ML-r2SCAN+rVV10 gives Ca4Zn4Ge5As6P6 (P21) (at 300 K) a lattice thermal conductivity κl in the absence of isotopic disorder of 1.43 W/(m·K).
ML-r2SCAN+rVV10 gives orthorhombic Ba2ScO6As (Cmc2_1) an average lattice thermal conductivity κL at 300 K without isotope scattering (Boltzmann transport equation, r2SCAN) of 1.84 W/(m·K).